ML-DFT (r2SCAN) predicts that rhombohedral intermetallic RhPt12Cu6 [R-3] has a predicted E_gap of 0.00 eV.